orthorhombic SrLaPt₁₀ in Pmmm; ML-r2SCAN; longitudinal sound velocity: 4.20 km/s
tetragonal Fe₃In in P4/mmm; ML-r2SCAN; longitudinal sound velocity: 4.73 km/s
trigonal Nb₂TeO₆F₂ in P-3; ML-r2SCAN+rVV10; longitudinal sound velocity: 4.29 km/s
Rb14Zn3Se2O8 in I-4c2; ML-r2SCAN+rVV10; longitudinal sound velocity: 3.32 km/s
orthorhombic Hf₂Ir₃ in Fdd2; ML-r2SCAN; longitudinal sound velocity: 4.33 km/s
monoclinic Y₃Al₁₅Cu₂Pt₄ in Cm; ML-r2SCAN; longitudinal sound velocity: 5.55 km/s
cubic BiPt₄Au in F-43m; ML-r2SCAN; longitudinal sound velocity: 3.67 km/s
triclinic MgGaBTe₃Se in P-1; ML-r2SCAN+rVV10; longitudinal sound velocity: 3.44 km/s
tetragonal Zr₄RuPd in P4/mmm; ML-r2SCAN; longitudinal sound velocity: 5.09 km/s
tetragonal La₆PdAu in I4mm; ML-r2SCAN; longitudinal sound velocity: 2.79 km/s
tetragonal Sr₄Hg₃Sb in I4/mmm; ML-r2SCAN; longitudinal sound velocity: 2.92 km/s
trigonal La₂Ir₆In in P-3m1; ML-r2SCAN; longitudinal sound velocity: 4.13 km/s